Estimated by a model fitted to DFT

Calculations on TaP (001) [I41md] on RuB2 (100) [Pmmn] with surrogate r²SCAN+rVV10 yield a work of separation of 4.6 J/m².
With surrogate r²SCAN+rVV10, we obtain for Tl (10-10) [P63/mmc] on YB4 (100) [P4/mbm] a work of separation of 1.5 J/m².
Calculations on BeSiN2 (010) [Pna21] on GeO2 (01-11) [P3121] with surrogate r²SCAN+rVV10 yield a work of separation of 1.7 J/m².
Calculations on NbN (10-10) [P-6m2] on PtSi (011) [Pnma] with surrogate r²SCAN+rVV10 yield a work of separation of 1.6 J/m².
With surrogate r²SCAN+rVV10, we obtain for Sb2Te (0001) [P-3m1] on AlP (110) [F-43m] (remark: this method failed a lab check: work of separation) a work of separation of 0.4 J/m².
Calculations on Im-3m W(100) on I41/a AgTcO4(001) with surrogate r²SCAN+rVV10 (remark: this method failed a lab check: work of separation) yield a work of separation of 3.5 J/m².
With surrogate r²SCAN+rVV10, we obtain for C2/c Cu6Sn5(110) on P63/mmc MoSe2(0001) (remark: this method failed a lab check: work of separation) a work of separation of 0.6 J/m².
Calculations on NiTiO3 (0001) [R-3] on SnTe (111) [Fm-3m] with surrogate r²SCAN+rVV10 yield a work of separation of 1 J/m².
Calculations on Pd (100) [Fm-3m] on BaTiO3 (110) [P4mm] with surrogate r²SCAN+rVV10 (remark: this method failed a lab check: work of separation) yield a work of separation of 1.3 J/m².
Calculations on Au (100) [Fm-3m] on Ti2GaC (0001) [P63/mmc] with surrogate r²SCAN+rVV10 yield a work of separation of 4.4 J/m².
With surrogate r²SCAN+rVV10, we obtain for the spinel-structured ZnAl2O4 (001)–Ir (001) interface (remark: this method failed a lab check: a work of adhesion's change between two substrates) a work of separation of 1.2 J/m².
With surrogate r²SCAN+rVV10, we obtain for LaCuO2 (01-12) [R-3m] on ZnTe (100) [F-43m] a work of separation of 0.8 J/m².
Calculations on P6/mmm AlB2(0001) on Immm Rb2PtS2(001) with surrogate r²SCAN+rVV10 (remark: this method failed a lab check: work of separation) yield a work of separation of 0.6 J/m².
With surrogate r²SCAN+rVV10, we obtain for P-3m1 ZrTe2(0001) on R-3m Y2C(0001) a work of separation of 1.8 J/m².
Calculations on Ca3SiO (110) [Pnma] on Tm2O2S (0001) [P-3m1] with surrogate r²SCAN+rVV10 yield a work of separation of 1.4 J/m².
With surrogate r²SCAN+rVV10, we obtain for TiB (101) [Pnma] on Nb2C (201) [Pnma] a work of separation of 6.5 J/m².